# Estimates from a network trained on simulations for possibly hypothetical materials (not simulated directly)

Ni2TmGe2 [I4/mmm] by ML-r2SCAN meta-GGA (remark: 4f moments left out) => absolute value of the spin polarization at EF 3 %